These calculated values have been blurred a little, so none is exact

cubic In2O3, 1NN complex of a vacancy left by a missing In atom with Si on the In sublattice by approximate HSE06 => binding energy (positive if they attract) (between neutral defects) 1.97 eV
periclase (MgO), one B atom in place of a host Mg atom immediately neighbouring Li occupying one Mg site by approximate HSE06 => Fermi-level-dependent binding energy at the valence band's top 0.69 eV
α-quartz GeO2, Al_Ge-Al_Ge complex by approximate HSE06 => equilibrium binding energy at mid-gap -0.65 eV
wurtzite ZnO, substitutional F on the O sublattice next to N on the O site by approximate HSE06 => complex binding energy for total charge +1 0.12 eV
β-Ga2O3, C in place of one O atom paired with Cl in place of one O atom by approximate HSE06 (remark: C_O–Cl_O(+5) may not be converged; the host may rearrange around C_O–Cl_O(+5)) => binding energy for C_O(+4) + Cl_O(+1) → C_O–Cl_O(+5) -1.06 eV
germanium, nearest-neighbor pair of substitutional C on the Ge sublattice and an Al_Ge substitution by approximate HSE06 => binding energy (positive if they attract) (between neutral defects) 0.39 eV
monoclinic HfO2, substitutional Y on the Hf sublattice beside C on the O site by approximate HSE06 => binding energy (positive if they attract) (C_O(+1) + Y_Hf(-1) → C_O–Y_Hf(0)) 1.08 eV
C-type Sc2O3, Mg_Sc-Mg_Sc complex by approximate HSE06 => equilibrium binding energy at the conduction band's bottom -0.31 eV